Crystal  Space group  System  Method  Remark  Result
Ru$_2$Ga$_{11}$  I$\bar{4}$3m, #217  neutral Ru vacancy defect, ruthenium chemical potential at its upper limit  ML-r²SCAN  -  formation enthalpy 2.62 eV
amorphous Se-Te-Ge (26 at.% Te and 15 at.% Ge, balance Se)  -  -  ML-r²SCAN with HSE06's shift  a learned potential made the glass; this method failed a lab check  predicted Tauc bandgap E$_g$ 1.15 eV
Hf$_3$Zn$_9$N$_{10}$  P$\bar{4}$m2, #115  -  ML-HSE06  -  high-frequency relative permittivity 6.27
GeSe2  Fdd2  Al on Ge's site  ML-r²SCAN+rVV10 with HSE06 band edges  further charges may be stable  acceptor ionization energy (-/0) 0.70 eV